Estimated by a model fitted to DFT

Crystal  Functional  Remark  Work of separation [J/m²]
orthorhombic ZrGe2 (010)/rhombohedral RbNdS2 (10-11) junction  estimated r²SCAN+rVV10  this method failed a lab check: work of separation  0.66
tetragonal Ni2B (101)/wurtzite-stannite Cu2CdSiS4 (110) junction  estimated r²SCAN+rVV10  this method failed a lab check: work of separation  1.6
Al3Sc (111) deposited on YAlO3 (010)  estimated r²SCAN+rVV10  this method failed a lab check: a work of adhesion's change between two substrates  2.13
Pt (001) deposited on ε-TaN-type TaN (10−11)  estimated r²SCAN+rVV10  this method has passed no lab check, and failed one on pairs that react  4.11
tetragonal Sn (110)/trigonal BaMg2P2 (10-11) junction  estimated r²SCAN+rVV10  this method failed a lab check: work of separation  0.76
Pm-3m MgAg(111) on F-43m GaAs(110)  estimated r²SCAN+rVV10  this method failed a lab check: work of separation  1.23
Ti (0001) deposited on Sc-terminated ScB2 (0001)  estimated r²SCAN+rVV10  this method has passed no lab check, and failed one on pairs that react  3.37
B1 TbTe (100)/B2 SmRh (100) junction  estimated r²SCAN+rVV10  -  1.96
orthorhombic PtGe2 (101)/orthorhombic Ca3GeO (121) junction  estimated r²SCAN+rVV10  this method failed a lab check: work of separation  1.55
β-TeO3 (01-12)/tetragonal K2PdCl4 (001) junction  estimated r²SCAN+rVV10  -  0.57
orthorhombic Y4C5 (110)/hexagonal CuS (0001) junction  estimated r²SCAN+rVV10  -  2.58
Pm-3m YbHg(100) on 4H SiC(11-20)  estimated r²SCAN+rVV10  this method failed a lab check: work of separation  2.8
orthorhombic LaGaO3 (110)/rhombohedral Sr3P2O8 (0001) junction  estimated r²SCAN+rVV10  -  1.28
Ni (001) deposited on TaC (110)  estimated r²SCAN+rVV10  this method has passed no lab check, and failed one on pairs that react  4.76
face-centered cubic Pb (100)/cubic LaPt2 (100) junction  estimated r²SCAN+rVV10  -  1.7
Os (0001) deposited on OsO2 (110)  estimated r²SCAN+rVV10  this method has passed no lab check, and failed one on pairs that react  2.57